1. Y2RhMg2 (C2/c, no. 15): ML-r²SCAN ρ·λ 21.3 ×10⁻¹⁶ Ω m²
2. Cu2Sc3TiZr8 (R-3m): ML-r²SCAN ρ·λ 22.4 ×10⁻¹⁶ Ω m²
3. Si2Ni3Ge4Au6 (I4/mmm, no. 139): ML-r²SCAN ρ·λ 12.1 ×10⁻¹⁶ Ω m²
4. Mn5NiPt4 (P4/mmm, no. 123): ML-r²SCAN ρ·λ 39.1 ×10⁻¹⁶ Ω m²
5. Ni2Ge (P4/nmm, no. 129): ML-r²SCAN ρ·λ 24.2 ×10⁻¹⁶ Ω m²
6. AgSn2Se3S (R-3m, no. 166): ML-r²SCAN+rVV10 ρ·λ 27.9 ×10⁻¹⁶ Ω m²
7. LaCeZr3AlPd12 (C2/m, no. 12): ML-r²SCAN ρ·λ 26.7 ×10⁻¹⁶ Ω m²
8. YNdSn2Si2 (P-3m1, no. 164): ML-r²SCAN ρ·λ 18.0 ×10⁻¹⁶ Ω m²
9. Ca4RuIn3 (Pmm2): ML-r²SCAN ρ·λ 24.6 ×10⁻¹⁶ Ω m²
10. La12TlIn4Au (P312, no. 149): ML-r²SCAN ρ·λ 40.8 ×10⁻¹⁶ Ω m²
11. Ca2PuAl2Zn5In (P1): ML-r²SCAN ρ·λ 29.6 ×10⁻¹⁶ Ω m²
12. La6Ge2Sb (P-62m, no. 189): ML-r²SCAN ρ·λ 44.6 ×10⁻¹⁶ Ω m²